These calculated values have been blurred a little, so none is exact

approximate HSE06 predicts that the Sc_Hf-Y_Hf pair in monoclinic HfO2 (P21/c) has a binding energy (attraction positive) for Sc_Hf(0) + Y_Hf(0) → Sc_Hf–Y_Hf(0) of 1.48 eV.